Predictions of a model fitted to DFT for possibly hypothetical materials (not calculations)

MgMn2O4 [I41/amd, no. 141]
functional: ML-r2SCAN+U
F_vib(200 K): 64.5 meV/atom

In2Ge2O7 [C2/m, no. 12]
functional: ML-r2SCAN
F_vib(200 K): 59.3 meV/atom

Rb6Zn2Sn2As10P3 [C2/c, no. 15]
functional: ML-r2SCAN+rVV10
F_vib(200 K): -8.7 meV/atom

ordered Hf0.5Ti0.5N [P4/mmm, no. 123]
functional: ML-r2SCAN
F_vib(200 K): 52.8 meV/atom

HfCo2Si2 [I4/mmm, no. 139]
functional: ML-r2SCAN
F_vib(200 K): 38.1 meV/atom

LaHo3(OH)12 [P-6, no. 174]
functional: ML-r2SCAN
F_vib(200 K): 155.0 meV/atom

Ca2NdAl3O8 [P3m1, no. 156]
functional: ML-r2SCAN
F_vib(200 K): 65.2 meV/atom

BeCuSn2As4 [I-4]
functional: ML-r2SCAN
F_vib(200 K): 10.4 meV/atom

Nb6SiSb2P12O50 [R3, no. 146]
functional: ML-r2SCAN
F_vib(200 K): 82.2 meV/atom

Sc3BeAlS7 [P63, no. 173]
functional: ML-r2SCAN
F_vib(200 K): 35.3 meV/atom

In2TeO6 [Pnnm, no. 58]
functional: ML-r2SCAN
F_vib(200 K): 59.3 meV/atom

Ba2SeO4 [I4/mmm]
functional: ML-r2SCAN+U
F_vib(200 K): 26.9 meV/atom

CsGeAsSe [P3m1, no. 156]
functional: ML-r2SCAN+rVV10
F_vib(200 K): -14.9 meV/atom

Ca2(CN2)F2 [P-3m1]
functional: ML-r2SCAN
F_vib(200 K): 68.4 meV/atom

MnBiSe2Br [Pnma]
functional: ML-r2SCAN+rVV10
F_vib(200 K): -14.5 meV/atom

Sr3NiRu2O9 [P63/mmc, no. 194]
functional: ML-r2SCAN+U
F_vib(200 K): 44.8 meV/atom

MgIn2SiSb3As [R3m, no. 160]
functional: ML-r2SCAN+rVV10
F_vib(200 K): -1.8 meV/atom

Fe2O(SeO4) [C2/m, no. 12]
functional: ML-r2SCAN
F_vib(200 K): 55.8 meV/atom

LaSn4 [Cmcm, no. 63]
functional: ML-r2SCAN
F_vib(200 K): -28.4 meV/atom

La3SmFe2Ga2O12 [C2/c, no. 15]
functional: ML-r2SCAN
F_vib(200 K): 46.5 meV/atom

Sr2Cu2BiO2Se2 [I4/mmm, no. 139]
functional: ML-r2SCAN
F_vib(200 K): 0.8 meV/atom

Na5Tb4Ti4O16F [I-4]
functional: ML-r2SCAN
F_vib(200 K): 47.0 meV/atom

NaNdO2 [Pa-3]
functional: ML-r2SCAN
F_vib(200 K): 33.0 meV/atom

MgMo3F20 [P-1]
functional: ML-r2SCAN+U
F_vib(200 K): 43.3 meV/atom

In2Cr6VF18 [R-3, no. 148]
functional: ML-r2SCAN+U
F_vib(200 K): 33.9 meV/atom

Li24Zn2As3C8NO28 [P-1, no. 2]
functional: ML-r2SCAN+rVV10
F_vib(200 K): 82.0 meV/atom

Ba16Na3LiSb12O48 [R3, no. 146]
functional: ML-r2SCAN
F_vib(200 K): 41.4 meV/atom

MnTa2O4 [C2/m, no. 12]
functional: ML-r2SCAN
F_vib(200 K): 50.6 meV/atom

Ag3SbSe4 [P63mc]
functional: ML-r2SCAN
F_vib(200 K): -22.9 meV/atom

BaInGa2Fe2O8 [P-1, no. 2]
functional: ML-r2SCAN+U
F_vib(200 K): 47.1 meV/atom

Mg6Ge2C [Immm, no. 71]
functional: ML-r2SCAN
F_vib(200 K): 30.7 meV/atom

LaYSe3 [Pmmn, no. 59]
functional: ML-r2SCAN+rVV10
F_vib(200 K): -5.0 meV/atom